ML estimates (not calculations)

At the ML-r2SCAN level, Al$_{2}$SiTe (I-42d) shows a hole effective mass in the ab plane of 0.45 m_0.
According to ML-r2SCAN, AgHg$_{2}$BS$_{4}$ (I-4) has an estimated minimum direct band gap with spin-orbit coupling of 0.71 eV.
At the ML-r²SCAN with HSE06 band edges level, the ZnO(000-1)–ZrGa$_{2}$ interface (remark: this method failed a lab check) shows a Schottky barrier to the valence band of 2.48 eV.
According to ML-r2SCAN, Mg$_{5}$HfAu$_{6}$ (Immm) has an absorption cross section per unit volume of a small sphere in water from 400 to 700 nm of 15.1 μm²/μm³.